Calculated results with some random noise added

MgO, +2 state of Fe_i, rock-salt, unpaired electrons: 4
functional: approximate HSE06
diffusion barrier (in all three dimensions): 0.63 eV

polar orthorhombic HfO2, complex of N at an O site and Ta at a Hf site
functional: approximate HSE06
remark: some electrons of N_O–Ta_Hf(-3) may be the host's own; some electrons of N_O–Ta_Hf(-4) may be the host's own
E(-3/-4) − E_VBM: 4.91 eV

rhombohedral LaAlO3, interstitial As atoms with charge -1
functional: approximate r2SCAN
remark: r2SCAN's barrier changed by -0.35 eV from the smaller supercell to the larger, so it may not be converged in the cell's size
long-range migration barrier (in all three dimensions): 1.13 eV

zinc-blende InP [F-43m], Be on In's site next to interstitial H
functional: approximate HSE06
binding energy with the Fermi level at the valence band's top: 1.19 eV

2H-WS2, carbon substituting for sulfur next to a missing tungsten atom
functional: approximate HSE06
energy lowering upon pairing, C_S(0) + v_W(-1) → C_S–v_W(-1): 1.07 eV

beta-Ga2O3 [C2/m], complex of a Cl_O substitution and zinc replacing a gallium atom
functional: approximate HSE06
location of ε(+2/+1) above the valence band edge: 0.21 eV

β-Si3N4 [P63/m], Mg at a Si site paired with an O interstitial
functional: approximate HSE06
remark: the host may rearrange around Mg_Si–O_i(-4); Mg_Si–O_i(-4) may not be converged; Mg_Si–O_i can rearrange into a lower defect
CBM-referenced depth of ε(-2/-4): 1.78 eV

BN, F_int(-1), hexagonal
functional: approximate r2SCAN
hopping barrier for long-range diffusion (within the (0 0 1) plane): 0.7 eV

4H-SiC, complex of P at a C site and a vacant C site
functional: approximate HSE06
complex binding energy, P_C(+1) + v_C(-2) → P_C–v_C(-1): 1.8 eV

AlAs [F-43m], H migration by the interstitial mechanism, zinc-blende, charge -1
functional: approximate r2SCAN
diffusion barrier (in all three dimensions): 1.23 eV

InGaZnO4 [P2/m], N_O substitution next to W replacing an In atom, an ordered alloy
functional: approximate HSE06
remark: N_O–W_In(+5) is lower with its parts further apart; the host may rearrange around N_O–W_In(+5); N_O–W_In(+5) may not be converged; the host may rearrange around N_O(+2); W_In(+3) may not be converged
binding energy (positive if they attract) (N_O(+2) + W_In(+3) → N_O–W_In(+5)): -0.45 eV

La2O3 [P-3m1], carbon hopping via vacancies, hexagonal, on O's site, paired with a vacancy of O, charge 0
functional: approximate r2SCAN
migration enthalpy (within the (0 0 1) plane): 1.05 eV